Estimates only: a machine-learned model predicted what each named method would give, and no value below is a calculation or measurement. Some random noise has been added.

If you need the relaxed adhesion energy (work per area to split the interface, minimized over which surface keeps the impurity) for Nb(110) on Pb-ended tetragonal perovskite-type PbTiO3(100) with Zr at an areal density of 10.7 nm^-2 where the two meet (remark: not checked against measurements), surrogate r2SCAN gives 2.51 J/m2.
If you need the cluster binding energy (isolated neutral vacancy and dopants minus the neutral cluster) for a vacancy whose nearest neighbours include two Sn in germanium, surrogate HSE06 gives about 1.1 eV.
If surrogate r2SCAN+rVV10 is used for the interface between NiAl(110) and TiB(101) (FeB structure) containing 13.0 F atoms per square nanometre (remark: this method has passed no lab check, and failed one on pairs that react), the resulting work of separation is about 0.48 J/m².
With surrogate r2SCAN, the interface segregation energy (referenced to the dopant inside the semiconductor, negative if the best interface site attracts it) for an extra S atom between lattice sites at the boundary between SiGe(001) and a film of W (remark: an idealized interface) is -1.3 eV.
Our surrogate r2SCAN+rVV10 estimate of the relaxed adhesion energy (work per area to split the interface, minimized over which surface keeps the impurity) for Pd(001) on tugarinovite-type MoO2(100) with S at an areal density of 8.5 nm^-2 trapped beneath the film (remark: this method has passed no lab check, and failed one on pairs that react) is about 1.2 J/m².
The entry for the nearest-neighbour pair of S at a site normally held by Ge and Sr substituting for Si in SiGe (F-43m) records the surrogate HSE06 binding energy (drop in energy from two distant neutral defects to one neutral pair) as about 3.0 eV.
Our surrogate r2SCAN+rVV10 estimate of the relaxed separation work for a layer of Rh(111) on a substrate of MgO(110) (rock salt structure) with Si at 1/3 monolayer coverage sandwiched between them (remark: this method failed a lab check: a work of adhesion's change between two substrates) is 3.00 J/m2.
Note on a layer of Pb(111) on a substrate of MgF2(110) (rutile structure) with O impurities at 1.1e15 cm⁻² sandwiched between them (remark: this method failed a lab check: a work of adhesion's change between two substrates): film-substrate work of separation (including relaxation, with the impurity remaining on the surface where it is more stable) with surrogate r2SCAN+rVV10 is about 0.6 J/m².
For LaScO3(100) (orthorhombic perovskite structure) covered first with Mg at 6.6 atoms per nm² and then with NiAl(110) (remark: this method failed a lab check: a work of adhesion's change between two substrates), the work of separation (relaxed separated slabs minus the joined interface, per unit area, with the impurity on its preferred side) at the surrogate r2SCAN+rVV10 level of theory is 1.4 J/m2.
[surrogate HSE06] The neutral-pair binding energy for the S interstitial adjacent to an extra Fe atom between lattice sites in bulk 2H-WSe2 is about 0.93 eV.
We report the surrogate r2SCAN interface segregation energy (lowest-energy interface site minus semiconductor bulk site) for the Ag_i defect at the interface that SiGe3(001) forms with amorphous Hf0.7Ga0.3O1.85 (remark: an idealized interface; a learned potential made the glass) as about -1.8 eV.
Q: What is the surrogate HSE06 neutral-pair binding energy for a defect pair in MoS2 (P63/mmc) with As occupying one S site next to a single S vacancy? A: about 0.8 eV.
The binding energy (neutral pair relative to its separate neutral parts, positive if bound) that surrogate HSE06 assigns to the vanadium interstitial next to the Cl-on-Te substitution in ZnTe is about 0.37 eV.
Q: What is the surrogate r2SCAN+rVV10 relaxed separation work for Os(0001) on tetragonal zirconia-type HfO2(101) with 8.9 Al atoms per square nanometre between them (remark: this method failed a lab check: a work of adhesion's change between two substrates)? A: 2.2 J/m².
The short answer is that the surrogate r2SCAN work of adhesion (energy per area to part the interface into relaxed surfaces, leaving the impurity where the energy is lower) for Cu(111) bonded to Sr-ended SrMoO3(001) (cubic perovskite structure) with a sheet density of 5.1e14 H atoms per cm² in between (remark: not checked against measurements) is 0.9 J/m2.
The predicted segregation energy per dopant atom for the Nb3Ge/SiGe(110) interface with the Co_i defect (remark: an idealized interface), using surrogate r2SCAN, is -2.34 eV.
